Predictions of a model fitted to DFT (not first-principles results):

According to ML-r2SCAN, LiSmSi in Pnma has an absorption cross section per particle volume (C$_{abs}$/V) for a small sphere immersed in water, 400 to 700 nm of 14.3 μm²/μm³.

At the ML-r2SCAN level, Ba2AuZn2 in C2/m shows an absorption cross section per particle volume (C$_{abs}$/V) for a small sphere immersed in water, 400 to 700 nm of 37.8 μm²/μm³.

At the ML-r2SCAN level, Au$_{2}$Pd$_{3}$RhAl$_{4}$ in P$\bar{4}$m2 shows an absorption cross section per particle volume (C$_{abs}$/V) for a small sphere immersed in water, 400 to 700 nm of 25.7 μm²/μm³.

At the ML-r2SCAN level, V$_{4}$ZnAl in P4/mmm shows an absorption cross section per particle volume (C$_{abs}$/V) for a small sphere immersed in water, 400 to 700 nm of 9.8 μm²/μm³.

According to ML-r2SCAN, Ti5RuCu4 in P4/mmm has an absorption cross section per particle volume (C$_{abs}$/V) for a small sphere immersed in water, 400 to 700 nm of 14.5 μm²/μm³.

According to ML-r2SCAN, Ca$_{7}$As$_{12}$Ir$_{9}$PtRh$_{4}$ in P$\bar{4}$m2 has an absorption cross section per particle volume (C$_{abs}$/V) for a small sphere immersed in water, 400 to 700 nm of 19.1 μm²/μm³.

According to ML-r2SCAN, Ti$_{6}$Ni$_{5}$Rh in C2/m has an absorption cross section per particle volume (C$_{abs}$/V) for a small sphere immersed in water, 400 to 700 nm of 11.0 μm²/μm³.

At the ML-r2SCAN level, ScRhIn$_{3}$ in Pm$\bar{3}$m shows an absorption cross section per particle volume (C$_{abs}$/V) for a small sphere immersed in water, 400 to 700 nm of 13.7 μm²/μm³.

At the ML-r2SCAN level, Nb$_{4}$InC$_{2}$Bi in P$\bar{6}$m2 shows an absorption cross section per particle volume (C$_{abs}$/V) for a small sphere immersed in water, 400 to 700 nm of 13.2 μm²/μm³.

At the ML-r2SCAN level, Y2Pd4SiGe3 in P-4m2 shows an absorption cross section per particle volume (C$_{abs}$/V) for a small sphere immersed in water, 400 to 700 nm of 25.3 μm²/μm³.

According to ML-r2SCAN, CrCuCo$_{2}$ in P4/mmm has an absorption cross section per particle volume (C$_{abs}$/V) for a small sphere immersed in water, 400 to 700 nm of 9.7 μm²/μm³.

According to ML-r2SCAN, Nb$_{4}$Cu$_{4}$Ir$_{5}$ in I4/m has an absorption cross section per particle volume (C$_{abs}$/V) for a small sphere immersed in water, 400 to 700 nm of 8.61 μm²/μm³.

At the ML-r2SCAN level, SrLa$_{2}$Mg$_{2}$Zn$_{4}$Sn$_{4}$ in Fmmm shows an absorption cross section per particle volume (C$_{abs}$/V) for a small sphere immersed in water, 400 to 700 nm of 12.4 μm²/μm³.

According to ML-r2SCAN, Sc2Mo2C3 in C2/m has an absorption cross section per particle volume (C$_{abs}$/V) for a small sphere immersed in water, 400 to 700 nm of 14.6 μm²/μm³.

At the ML-r2SCAN level, Bi2AlLu8 in Immm, no. 71 shows an absorption cross section per particle volume (C$_{abs}$/V) for a small sphere immersed in water, 400 to 700 nm of 17.0 μm²/μm³.

At the ML-r2SCAN level, La$_{3}$Ga$_{2}$Yb$_{2}$Si$_{4}$ in Immm shows an absorption cross section per particle volume (C$_{abs}$/V) for a small sphere immersed in water, 400 to 700 nm of 13.2 μm²/μm³.